# Surrogate-model predictions for real and hypothetical materials (not calculations)

compound  space group  method  remark  result
AgZn₂Rh₅B₂  P6₃/mmc  ML-r2SCAN  -  predicted band gap Eg 0.00 eV
hexagonal YCu₅(101̄0) contact to hexagonal CdS(101̄0)  -  ML-r²SCAN+rVV10 with HSE06 band edges  this method failed a lab check  n-type Schottky barrier height 0.05 eV
crystalline WZrC₂/amorphous HfO₂  -  ML-r2SCAN  a learned potential made the glass  unrelaxed Wad 1.85 J/m^2
I41/a NbO2(100) on Pca21 ZrO2(100), fit 2  -  ML-r²SCAN+rVV10  this method failed a lab check  work of separation per unit area 1.58 J/m^2